Surrogate-model predictions

Formula; Theory; Remark; Work of separation [J/m2]
cubic LaZn(110) grown on tetragonal InGaSb2(112) [zincblende (110)]; surrogate r²SCAN+rVV10; this method failed a lab check: work of separation; 1.6
P4132 Nb3Al2C(100) on Pca21 HfO2(100); surrogate r²SCAN+rVV10; this method failed a lab check: work of separation; 2.1